Approximate values from a learned model (not simulated directly).

Compound, Method, Unrelaxed work of separation [J/m²]
1L-PbI2 supported on TiN(100), ML-r2SCAN+rVV10, 0.40
1L-MoSSe (S side down) supported on HfSiS, ML-r2SCAN+rVV10, 0.30
1L-SnS supported on Ru(11-20), ML-r2SCAN+rVV10, 4.32
monolayer BiOI on Ir(100), ML-r2SCAN+rVV10, 0.97